Machine-learning estimates for materials that may not exist (not calculations).

diamond(110) with a PtIn₂ overlayer | ML-r2SCAN with HSE06 band edges (remark: this method failed a lab check) | barrier height Φ_Bn 4.08 eV